Calculated results with some random noise added

Within approximate HSE06, Ti replacing a Hf atom paired with an O interstitial in HfO2 (space group Pca21) is found to have a transition level above valence band (+2/0) of 0.69 eV.